1. amorphous Sb₄₉Se₄₁Te₁₀: ML-r2SCAN with HSE06's shift (remark: a learned potential made the glass; this method failed a lab check) predicted Tauc gap energy E_T 0.81 eV
2. amorphous Hf51Si26Al23 oxide: ML-r2SCAN with HSE06's shift (remark: a learned potential made the glass; this method failed a lab check) predicted Tauc gap energy E_T 5.83 eV